Estimated by a model fitted to DFT

hafnium(IV) silicate (No. 141), Sc(Si)-Cu(Si) pair
functional: ML-predicted DFT-HSE06
remark: shallow levels aren't counted
(-/2-) charge transition level above the VBM: 1.82 eV

4H-carborundum, N(i)-Au(C) pair
functional: ML-DFT-HSE06
remark: shallow levels aren't counted
(2+/+) charge transition level above the VBM: 0.38 eV